Surrogate-model predictions

Task: estimate the estimated r2SCAN+rVV10 result for Hf (101̄1) (P6₃/mmc) on top of V₃B₂ (100) (P4/mbm).
Answer: interfacial work of separation 4.9 J/m^2

Q: What does estimated r2SCAN+rVV10 give for ZrTe₅ (010) (Cmcm) on top of Ir (110) (Fm3̄m)?
A: The interfacial work of separation is 2 J/m^2.

Task: estimate the estimated r2SCAN+rVV10 result for Zn (101̄0) (P6₃/mmc) on top of K₃Bi (0001) (P6₃/mmc) (remark: this method failed a lab check: work of separation).
Answer: interfacial work of separation 0.6 J/m^2

Task: estimate the estimated r2SCAN+rVV10 result for YMg (110) (Pm3̄m) on top of NiAl (110) (Pm3̄m).
Answer: interfacial work of separation 2.5 J/m^2

Task: estimate the estimated r2SCAN+rVV10 result for YB₂ (101̄1) (P6/mmm) on top of NiB (111) (Cmcm).
Answer: interfacial work of separation 3.1 J/m^2

Q: What does estimated r2SCAN+rVV10 give for Nb₃S₄ (112̄0) (P6₃/m) on top of HfTe₂ (0001) (P3̄m1)?
A: The interfacial work of separation is 0.3 J/m^2.

Q: What does estimated r2SCAN+rVV10 give for Sr (111) on a shcherbinaite-type V₂O₅ (001) substrate (remark: this method failed a lab check: a work of adhesion's change between two substrates)?
A: The interfacial work of separation is 3.1 J/m^2.

Q: What does estimated r2SCAN+rVV10 give for Fe (110) on a rock salt-type ZrN (110) substrate (remark: this method has passed no lab check, and failed one on pairs that react)?
A: The interfacial work of separation is 3.8 J/m^2.